A fitted model's guesses for real and hypothetical materials:

| Compound | Method | Remark | Result |
|---|---|---|---|
| Si0.125Ge0.875/AlP interface, (001) orientation, at the in-plane lattice constant of GaAs | ML-HSE06 + spin-orbit coupling | this method failed a lab check | hole barrier from the first layer into the second 1.46 eV |
| In0.6875Ga0.3125As/Cd0.125Mg0.875Se on In0.5625Ga0.4375As(110) | ML-HSE06 + spin-orbit coupling | this method failed a lab check | electron barrier from the first layer into the second 0.96 eV |